## A15 tungsten, dilute Co dopant
ML-r2SCAN results
solution energy relative to the elemental solute: 0.76 eV

## Fe<sub>2</sub>BeSi<sub>3</sub> (space group P-3m1)
ML-PBEsol results
estimated VBM–CBM gap: 0.00 eV

## Rb<sub>2</sub>Sn<sub>3</sub>I<sub>8</sub>·H<sub>2</sub>O (space group Cm)
ML-HSE06 results
ε<sub>inf</sub>: 5.24

## lithium chloride (100)/lutetium pyrosilicate (110)
ML-r²SCAN+rVV10 results
remark: this method failed a lab check
work of separation (WoS): 0.70 J/m^2

## barium disulfide (space group C2/c), F dopant on a S site (F<sub>S</sub>)
ML-DD-RSH-CAM results
remark: further charges may be stable
(0/-) level relative to the valence band maximum: 1.51 eV

## LaPdGeP<sub>2</sub> (space group I-4m2)
ML-r2SCAN results
ω<sub>p</sub>: 3.71 eV

## EuNb<sub>6</sub>Si<sub>3</sub>MoO<sub>4</sub> (space group Amm2)
ML-r2SCAN results
shear modulus of elasticity: 88 GPa

## MgBe<sub>4</sub>CN<sub>2</sub> (space group P6<sub>3</sub>/mmc), (10-10) face, from the bulk band edges
ML-HSE06 results
ionization potential (IP): 4.05 eV

## trigonal silica (10-10)/calcium peroxide (001)
ML-r²SCAN+rVV10 results
remark: this method failed a lab check
work of separation (WoS): 1.92 J/m^2

## osmium (0001)/zirconium diselenide monolayer contact
ML-r²SCAN+rVV10 with HSE06 band edges results
remark: this method failed a lab check
n-type Schottky barrier height: 0.39 eV

## GaSi<sub>2</sub>Bi<sub>2</sub>AsI<sub>4</sub>O<sub>9</sub> (space group P3<sub>2</sub>), O vacancy (V<sub>O</sub>)
an ML model of the study of a defect (r²SCAN, against HSE06's band edges) results
remark: further charges may be stable
defect formation energy E<sub>f</sub> (E<sub>F</sub> at midgap, most favorable chemical potentials): 1.38 eV

## Ta<sub>4</sub>W<sub>4</sub>PtC<sub>4</sub>N<sub>3</sub> (space group P-6m2), (21-31) face
ML-r2SCAN results
surface formation energy: 3.19 J/m^2

## TlCaUCl<sub>6</sub> (space group P-31c)
ML-r²SCAN+U+rVV10 results
formation energy from the elements: -2.18 eV atom⁻¹

## PbCuTe2O7 (space group Pbcm)
ML-r2SCAN results
hole mass: 6.1 mₑ

## RhGa contact to gallium arsenide (100)
ML-r²SCAN with HSE06 band edges results
remark: this method failed a lab check
n-type Schottky barrier height: 0.69 eV

## zirconium triselenide (001) on a germanium (110) substrate, fit 2
ML-r²SCAN+rVV10 with HSE06 band edges results
valence band offset E<sub>v</sub>(ZrSe<sub>3</sub>) − E<sub>v</sub>(Ge): -0.60 eV

## Ni(Sb) alloy at 800 K
ML-r2SCAN results
free energy of grain boundary segregation: -0.72 eV

## Al<sub>4</sub>Ge<sub>3</sub>N<sub>8</sub> (space group P3m1)
ML-r2SCAN results
ε<sub>inf</sub>: 4.84

## praseodymium arsenate (space group I4<sub>1</sub>/amd)
ML-r²SCANh results
ε<sub>inf</sub>: 3.20

## Pnnm FeP2(101) on Fm-3m NaBr(100)
ML-r²SCAN+rVV10 results
remark: this method failed a lab check
work of separation (WoS): 0.40 J/m^2

## Cu(Re) alloy at 900 K
ML-r2SCAN results
free energy of grain boundary segregation: -0.26 eV

## K<sub>5</sub>Y<sub>4</sub>In<sub>2</sub>GaTe<sub>4</sub>S<sub>9</sub> (space group R3m)
ML-r²SCAN+rVV10 results
formation energy from the elements: -1.60 eV atom⁻¹

## Cs<sub>3</sub>Rb<sub>3</sub>NiSn<sub>8</sub>Au (space group Pmmn), (010) face, from the bulk band edges
ML-HSE06 results
ionization potential (IP): 2.20 eV

## WO glass (atomic ratio W:O = 93:7, ρ = 2.261 g/cm³)
ML-r2SCAN results
remark: a learned potential made the glass
static dielectric constant: 17.1

## La5Ti5Al3In3AgAu (space group Pmc21)
ML-r²SCAN+rVV10 results
estimated VBM–CBM gap: 0.00 eV

## Al<sub>22.9</sub>Mg<sub>16</sub>La<sub>4.3</sub>O<sub>56.8</sub> glass
ML-r²SCAN+rVV10 results
remark: a learned potential made the glass
density: 3.52 g cm⁻³

## thorium monotelluride (111)/cadmium diarsenide (100)
ML-r²SCAN+rVV10 results
remark: this method failed a lab check
work of separation (WoS): 2.18 J/m^2

## LiSc<sub>6</sub>Nb<sub>3</sub>N<sub>6</sub> (space group P-1), (1-11) face
ML-RPBE results
ΔE_O (RPBE): -2.99 eV

## WNi<sub>4</sub> contact to germanium (100)
ML-r2SCAN results
interface energy per unit area: 0.50 J/m^2

## a-SiO<sub>2</sub>/a-HfO<sub>2</sub> (oxide layer: 50% Gd + 50% Ta)
ML-r2SCAN results
remark: a learned potential made the glass; this method failed a lab check; the HfO2 is largely crystalline
threshold voltage shift: -0.209 V

## dimolybdenum boride contact to AlGaN<sub>2</sub> (10-10)
ML-r²SCAN with HSE06 band edges results
remark: this method failed a lab check
n-type Schottky barrier height: 1.67 eV

## PaPt2Sn (space group Pbcm)
ML-r2SCAN results
electrical resistivity at 300 K: 85 μΩ-cm